Estimates for ideal, clean interfaces

When ScSi(111) on BaSb₂O₆(10-12) is calculated with ML-estimated r2SCAN+rVV10 (remark: this method failed a lab check: work of separation), the W_sep is 2.3 J/m^2.
When FePt(100) on VH₂(111) is calculated with ML-estimated r2SCAN+rVV10, the W_sep is 3.7 J/m^2.
When the BaO-terminated cubic perovskite-type BaZrO₃(001)/CuZn(110) interface is calculated with ML-estimated r2SCAN+rVV10 (remark: this method failed a lab check: a work of adhesion's change between two substrates), the W_sep is 0.8 J/m^2.
When AlB₂(10-12) on KBr(100) is calculated with ML-estimated r2SCAN+rVV10 (remark: this method failed a lab check: work of separation), the W_sep is 0.4 J/m^2.
When C2/m CuAl(10-1) on Cmc21 Si2N2O(110) is calculated with ML-estimated r2SCAN+rVV10 (remark: this method failed a lab check: work of separation), the W_sep is 1.9 J/m^2.
When BaSe₃(101) on SrCl₂(111) is calculated with ML-estimated r2SCAN+rVV10, the W_sep is 0.3 J/m^2.
We ran ML-estimated r2SCAN+rVV10 on NbSe₂(0001) on LaZn(111) and found that its W_sep is 2.1 J/m^2.
We ran ML-estimated r2SCAN+rVV10 on Ti₃SiC₂(0001) on YCo₅(11-21) and found that its W_sep is 4.6 J/m^2.